# ML estimates for real and hypothetical materials (not first-principles results)

ML-r2SCAN+rVV10 run on Mg3TeS2 (Pbam), temperature: 300 finished: isotope-pure κph at T = 300 K, averaged over directions (BTE, r2SCAN) = 4.0 W/mK
ML-r2SCAN with HSE06 band edges run on cubic AuCaSrP (#216), Ca-on-Sr antisite defect (Ca_Sr), in the growth that favours it most (remark: further charges may be stable) finished: ΔHf (EF = E_VBM + Eg/2) = 0.00 eV
ML-r2SCAN run on Tb2Ti3C3N10 (C2/m) finished: electron band mass = 1.47 m0
ML-r2SCAN+rVV10 run on Pd(001) on TaB(111) (CrB structure) (remark: this method failed a lab check) finished: work of separation = 4.75 J/m^2